Estimates, from a fitted model

Columns: ML-estimated ΔH_f [eV/at.]; ML-estimated melting point [K]; ML-estimated atomic volume [Å³]
K4O4Ti: -2.33 1200 19.16
Nd2SiI2: -1.36 1400 34.6
Rb2KTbCl6: -2.44 1100 33.3
NiSb3: -0.17 950 23.1
Ge2Au: 0.01 760 19.24
Fe3BiPt: -0.05 1300 15.66
Y8Al3Co: -0.34 1300 26.2
Fe1.85Co0.15N0.91 (No. 182): -0.15 1500 10.03
BeMoO4: -2.32 1300 13.70
IrCr2: -0.10 2100 12.83
MgH2SeO5: -1.51 840 10.55
Pd2Nb: -0.37 1900 15.30
SiNiRh: -0.66 1600 12.14
EuNi: -0.21 1100 23.3
HO2Gd: -2.83 1600 11.40
LiTe: -0.83 870 25.2
Eu0.1La0.9Pd3: -0.79 1700 18.28
Sr2Sc: 0.06 1000 43.3
Rb2NaP: -0.38 850 34.7
Li3WO3N: -1.96 1200 11.97
K2CsTe6: -0.65 800 40.0
KPb2Br5: -1.23 710 31.4
CuSbSe (No. 62): -0.17 860 24.3
Rb3SiGaH10: -0.25 570 15.80
Rb2PdBr4: -1.41 740 37.0
CsAsO3 (No. 160): -1.78 870 20.1
AlI: -0.49 740 32.6
CuGa2O4: -1.85 1600 10.30
Ru2PdSi: -0.38 1700 13.35
Sb3Ge (R-3m): 0.00 730 27.3
In0.465Fe0.465O: -1.60 1700 12.56
Na6Mo10S33: -0.69 900 22.4